Predictions of a model fitted to DFT for possibly hypothetical materials

ML-r2SCAN with HSE06 band edges run on SSeW (P31m), selenium vacancy, in the growth environment that most promotes this defect (remark: further charges may be stable) finished: E_form (EF at midgap) = 1.88 eV
ML-HSE06 + spin-orbit coupling run on Ga0.125Al0.875As/Ge0.84375Si0.15625 on Si0.59375Ge0.40625(001) (remark: this method failed a lab check) finished: conduction band offset Ec(second layer) − Ec(first layer) = 0.11 eV
ML-DFT (r2SCAN) run on CsO2Tl(10-11) slab (R-3m), from the bulk band edges finished: VBM depth below vacuum = 3.50 eV
ML-DFT (r2SCAN) run on Ba8F8Fe6S9Se3 (I-4m2) finished: estimated energy band gap = 0.21 eV